# Approximate values from a learned model for possibly hypothetical materials (not first-principles results)

At the ML-r2SCAN meta-GGA level, InHfCu2 (Fm-3m) shows an incompressibility of 138 GPa.
At the ML-r²SCAN+rVV10 level, Tl11ZnSi12O12N12 (P1) shows an incompressibility of 46.2 GPa.
At the ML-r2SCAN meta-GGA level, BaAl2GeNb (P3m1) shows an incompressibility of 65 GPa.
At the ML-r²SCAN+U level, Ni2Ca3Ge3O12 (C2/c) shows an incompressibility of 129 GPa.
At the ML-r²SCAN+rVV10 level, NiPtBi4 (P2/m) shows an incompressibility of 74 GPa.
According to ML-r2SCAN meta-GGA, ZnPd4Pt (C2/m) has an incompressibility of 188 GPa.
According to ML-r2SCAN meta-GGA, AgAlCa6Sr4Ba6 (I-4m2) has an incompressibility of 13.2 GPa.
At the ML-r2SCAN meta-GGA level, AlSrSi5O2N7 (P1) shows an incompressibility of 145 GPa.
According to ML-r²SCAN+rVV10, La14CaSb6As12 (I4_1/acd) has an incompressibility of 65 GPa.
According to ML-r2SCAN meta-GGA, BiCu6Mg4PO12 (P-1) has an incompressibility of 123 GPa.
According to ML-r²SCAN+rVV10, CsGeNbS5 (P-1) has an incompressibility of 21.3 GPa.
According to ML-DFT (PBEsol), KBC7 (Pmmm) has an incompressibility of 100 GPa.
According to ML-r2SCAN meta-GGA, Ag12Ru4Eu (Im-3) has an incompressibility of 113 GPa.
According to ML-r2SCAN meta-GGA, Ga2Ta3Zr3N9 (P-421m) has an incompressibility of 237 GPa.
According to ML-r2SCAN meta-GGA, W3S4 (P6_3/m) has an incompressibility of 87 GPa.
According to ML-r2SCAN meta-GGA, WRh4In4Sc10Hf (P-6m2) has an incompressibility of 100 GPa.